Estimates, from a fitted model

# ML-estimated bandgap [electron volts]; ML-estimated ΔH_f [eV per atom]; ML-estimated mean atomic volume [Å³ per atom]
NaCl0.4Br0.6 | 7.18, -1.97, 25.0
Bi1 Pb3 S12 V3 | 1.09, -0.66, 22.8
Ga1.1Sb0.9Te0.15 | 0.72, -0.24, 28.4
Br3 Cs1 Hg2 | 2.87, -1.00, 35.9
Cu1 Sb1 Se4 Si1 | 1.31, -0.38, 24.7
Ba$_{3}$FeS$_{3.76}$Se$_{0.24}$Cl | 1.58, -2.02, 27.6
K1 S3 V1 (P2$_{1}$/c) | 1.29, -1.08, 24.2
Ag4 Cl1 O5 P1 | 2.50, -1.05, 14.70